Estimated by a model fitted to DFT

Formula, Symmetry, System, Functional, Result
CdTe, F-43m, "vacancy-mediated germanium diffusion, zinc-blende, on Cd's site, paired with a vacancy of Cd, charge 0", ML-HSE06, rate-limiting migration barrier 1.85 eV
Al2O3, C2/m, "vacancy-mediated Sr diffusion, θ-phase, on Al's site, paired with a vacancy of Al, charge -4", ML-estimated r2SCAN, activation energy for migration 3.07 eV